Learned estimates of DFT results for materials that may not exist (not first-principles results)

Compound & Theory & Remark & Interface separation energy [J m⁻²] \\
\hline
MoO$_2$ (010) covered by Sr (001) & ML-r2SCAN+rVV10 & this method failed a lab check & 2.1 \\
MgO (110) covered by Nb (110) & ML-r2SCAN+rVV10 & this method failed a lab check & 2.3 \\
Ti-terminated PbTiO$_3$ (100) covered by Pt$_3$Sn (111) & ML-r2SCAN+rVV10 & this method failed a lab check & 1.1 \\
Ta-terminated TaB$_2$ (0001) covered by Ru (0001) & ML-r2SCAN+rVV10 & this method failed a lab check & 6.2 \\
PbO (001) covered by Au (001) & ML-r2SCAN+rVV10 & this method failed a lab check & 0.8 \\
LaInO$_3$ (100) covered by Pd (001) & ML-r2SCAN+rVV10 & this method failed a lab check & 1.7 \\
V-terminated SrVO$_3$ (001) covered by Pd (001) & ML-r2SCAN+rVV10 & this method failed a lab check & 1.6 \\
Pd(001) on AlN(10−10) (wurtzite structure) & ML-r2SCAN+rVV10 & this method failed a lab check & 2.7 \\
Y$_2$SiO$_5$ (001) covered by Tl (0001) & ML-r2SCAN+rVV10 & this method failed a lab check & 0.6 \\
B-terminated MgB$_2$ (0001) covered by Ti (0001) & ML-r2SCAN+rVV10 & this method failed a lab check & 6.6 \\
Mo$_2$C (101) covered by Ir (001) & ML-r2SCAN+rVV10 & this method failed a lab check & 5.0 \\
Sb(0001) on LaOCl(001) (matlockite structure) & ML-r2SCAN+rVV10 & this method failed a lab check & 0.2 \\
O-terminated PtCoO$_2$ (0001) covered by Al (001) & ML-r2SCAN+rVV10 & this method failed a lab check & 4.4 \\
Pd(001) on N-ended TaN(0001) (tungsten carbide structure) & ML-r2SCAN+rVV10 & this method failed a lab check & 3.0 \\
Ca(001) on VN(001) (rock salt structure) & ML-r2SCAN+rVV10 & this method failed a lab check & 1.4 \\
Si-terminated Mo$_3$Si (110) covered by Al$_3$Sc (111) & ML-r2SCAN+rVV10 & this method failed a lab check & 2.9 \\